Surrogate-model predictions

GaInO4Zn [P2/m], In_O–Mn_In complex, an ordered alloy / ML-estimated hybrid DFT (HSE06) (remark: shallow levels aren't counted) / donor level (+1/0) above Ev 2.43 eV
ferroelectric orthorhombic HfO2, Y_Hf–F_i complex / ML-hybrid DFT (HSE06) (remark: shallow levels aren't counted) / acceptor level (0/-1) above Ev 1.18 eV
HfO4Zr [Pc], Ag_Zr–Sr_Hf complex, an ordered alloy / ML-estimated hybrid DFT (HSE06) / complex binding energy for Ag_Zr′′ + Sr_Hf′′ ⇌ (Ag_Zr–Sr_Hf)′′′′ (energy cost of separating the pair) -0.24 eV
GaN, F_i–Fe_i complex / ML-predicted hybrid DFT (HSE06) (remark: shallow levels aren't counted) / acceptor level (0/-1) above Ev 3.17 eV